Estimated by a model fitted to DFT

{"formula": "face-centered cubic Pt(110)/NaCl-type TbAs(100) stack", "xc": "ML-estimated r²SCAN+rVV10", "work of separation [J/m²]": 3.32}
{"formula": "Fd-3m YRh2(111) on P63/mmc Hf2S(0001)", "xc": "ML-estimated r²SCAN+rVV10", "work of separation [J/m²]": 3.69}
{"formula": "zircon GdVO₄(100)/orthorhombic ScAlN₂(010) [wurtzite (10-10)] stack", "xc": "ML-estimated r²SCAN+rVV10", "work of separation [J/m²]": 1.63}
{"formula": "monoclinic Co₂Al₉(001)/tetragonal SnO(001) stack", "xc": "ML-estimated r²SCAN+rVV10", "remark": "this method failed a lab check: work of separation", "work of separation [J/m²]": 0.92}
{"formula": "MoN(0001) (δ-MoN structure) with a Nb(110) overlayer", "xc": "ML-estimated r²SCAN+rVV10", "remark": "this method has passed no lab check, and failed one on pairs that react", "work of separation [J/m²]": 4.98}
{"formula": "Pm-3n Cr3Si(100) on R32 Ni3Se2(01-12)", "xc": "ML-estimated r²SCAN+rVV10", "work of separation [J/m²]": 2.99}
{"formula": "P6/mmm ThIr5(10-10) on Pnnm FeAs2(001)", "xc": "ML-estimated r²SCAN+rVV10", "remark": "this method failed a lab check: work of separation", "work of separation [J/m²]": 3.38}
{"formula": "β-DyH₂(111)/hexagonal Na₃P(0001) stack", "xc": "ML-estimated r²SCAN+rVV10", "remark": "this method failed a lab check: work of separation", "work of separation [J/m²]": 0.62}
{"formula": "pyrite-type PdSb₂(110)/cubic K₂Pt(110) stack", "xc": "ML-estimated r²SCAN+rVV10", "remark": "this method failed a lab check: work of separation", "work of separation [J/m²]": 1.18}
{"formula": "GeO₂(101) (rutile structure) with an Ag(001) overlayer", "xc": "ML-estimated r²SCAN+rVV10", "remark": "this method failed a lab check: a work of adhesion's change between two substrates", "work of separation [J/m²]": 1.22}
{"formula": "Pnma IrGe(101) on I4/mmm ZrAl3(101)", "xc": "ML-estimated r²SCAN+rVV10", "work of separation [J/m²]": 3.38}
{"formula": "Fm-3m LaN(100) on Cmc21 Ca3Ti2O7(100)", "xc": "ML-estimated r²SCAN+rVV10", "work of separation [J/m²]": 1.97}
{"formula": "orthorhombic CoGe₂(111)/orthorhombic CuSe₂(001) stack", "xc": "ML-estimated r²SCAN+rVV10", "work of separation [J/m²]": 1.43}
{"formula": "Fd-3m LaRh2(111) on Pnma LaCrO3(110)", "xc": "ML-estimated r²SCAN+rVV10", "remark": "this method failed a lab check: work of separation", "work of separation [J/m²]": 2.44}
{"formula": "Cr(110) on PbF2(111) (fluorite structure)", "xc": "ML-estimated r²SCAN+rVV10", "remark": "this method failed a lab check: a work of adhesion's change between two substrates", "work of separation [J/m²]": 1.3}
{"formula": "hexagonal Hf₅Si₃(101̄0)/tetragonal Ta₃B₂(110) stack", "xc": "ML-estimated r²SCAN+rVV10", "work of separation [J/m²]": 5.29}
{"formula": "Cmcm ScGe(010) on I-42d CuInSe2(110)", "xc": "ML-estimated r²SCAN+rVV10", "remark": "this method failed a lab check: work of separation", "work of separation [J/m²]": 1.36}
{"formula": "Fm-3m Ir(100) on Pm-3m KMgF3(100)", "xc": "ML-estimated r²SCAN+rVV10", "remark": "this method failed a lab check: work of separation", "work of separation [J/m²]": 0.69}
{"formula": "cubic VH₂(111)/tetragonal Pt₂Si(100) stack", "xc": "ML-estimated r²SCAN+rVV10", "work of separation [J/m²]": 2.3}
{"formula": "β-Co(100)/tetragonal Sn(101) stack", "xc": "ML-estimated r²SCAN+rVV10", "work of separation [J/m²]": 2.9}
{"formula": "tetragonal SnF₄(001)/cubic AlP(110) stack", "xc": "ML-estimated r²SCAN+rVV10", "work of separation [J/m²]": 1.37}
{"formula": "P63/mmc PdTe(10-10) on Fdd2 Y3Ge5(001)", "xc": "ML-estimated r²SCAN+rVV10", "work of separation [J/m²]": 1.55}
{"formula": "cubic Nb₃Pt(111)/tetragonal Cr₅B₃(112) stack", "xc": "ML-estimated r²SCAN+rVV10", "work of separation [J/m²]": 5.17}
{"formula": "P63/mmc LaSeF(0001) on P21/c PrCuS2(001)", "xc": "ML-estimated r²SCAN+rVV10", "work of separation [J/m²]": 0.97}
{"formula": "rutile-type RuO₂(100)/tetragonal CdSnAs₂(101) stack", "xc": "ML-estimated r²SCAN+rVV10", "remark": "this method failed a lab check: work of separation", "work of separation [J/m²]": 0.65}
{"formula": "3C-Ag(110)/monoclinic ScTaO₄(010) stack", "xc": "ML-estimated r²SCAN+rVV10", "remark": "this method failed a lab check: work of separation", "work of separation [J/m²]": 0.7}
{"formula": "monoclinic MgWO₄(010)/cubic FeS₂(100) stack", "xc": "ML-estimated r²SCAN+rVV10", "work of separation [J/m²]": 0.34}
{"formula": "hexagonal LaZn₅(0001)/cubic LaRu₂(111) stack", "xc": "ML-estimated r²SCAN+rVV10", "work of separation [J/m²]": 2.97}
{"formula": "monoclinic Cu₆Sn₅(110)/monoclinic Cu₂SiSe₃(010) stack", "xc": "ML-estimated r²SCAN+rVV10", "remark": "this method failed a lab check: work of separation", "work of separation [J/m²]": 0.95}
{"formula": "cubic VN(100)/γ-Ni(111) stack", "xc": "ML-estimated r²SCAN+rVV10", "work of separation [J/m²]": 2.81}
{"formula": "tetragonal FePd(101)/rhombohedral Y₂C(0001) stack", "xc": "ML-estimated r²SCAN+rVV10", "work of separation [J/m²]": 3.18}
{"formula": "cubic HfRu(110)/rhombohedral LiPb(011̄2) stack", "xc": "ML-estimated r²SCAN+rVV10", "work of separation [J/m²]": 2.05}